ML-DFT (r2SCAN) gives Sr<sub>16</sub>Fe<sub>3</sub>Sn<sub>8</sub>W<sub>3</sub>C<sub>8</sub> (C2/m) a theoretical density of 5.11 g/cm^3. ML-DFT (r2SCAN) gives ScVO<sub>2</sub> (P6<sub>3</sub>/mmc) a θ<sub>CW</sub> of -842 K. ML-DFT (r2SCAN) predicts that La<sub>5</sub>Sn<sub>3</sub>As (P6<sub>3</sub>/mcm) has an elastic modulus c<sub>13</sub> of 32 GPa. ML-DFT (r2SCAN) gives LaZr2NiSn2Ga3 (Amm2) an imaginary dielectric function ε<sub>2</sub> (interband only) at 0.75 eV of 38.5. ML-r2SCAN shifted to the HSE06 gap predicts that SbO(VO4) (C2/c) has a limiting efficiency of a 0.5-micrometre-thick solar cell based on the direct absorption spectrum of 0.2 %. ML-DFT (r2SCAN) predicts that Li<sub>2</sub>RuNbO<sub>6</sub> (R-3) has a polaron-renormalised hole mass of 3.15 m_e. ML-r2SCAN+rVV10 predicts that CsHf<sub>3</sub>Sn<sub>2</sub>SbSe<sub>11</sub> (I-4) has an elastic modulus c<sub>66</sub> of 16.1 GPa. ML-r2SCAN+rVV10 predicts that Ca<sub>2</sub>MgSn<sub>3</sub>Se<sub>6</sub> (C2/m) has an elastic modulus c<sub>11</sub> of 97 GPa. ML-DFT (r2SCAN) gives LaAu4Ga4 (P42/nmc) a resistivity × MFP, worst axis of 21.8 ×10⁻¹⁶ Ω m². ML-r2SCAN+U shifted to the HSE06 gap predicts that BaNi2V2O8 (R-3) has a limiting efficiency of a 0.5-micrometre-thick solar cell based on the direct absorption spectrum of 0.1 %. ML-DFT (r2SCAN) gives Ti<sub>2</sub>PdIn (I4/mmm) a density of states at the Fermi level of 0.635 per eV per atom. ML-DFT (r2SCAN) gives the (100) surface of Ti4Si9Sn3 (Pma2) a mean in-plane tensile surface stress of 1.90 N/m.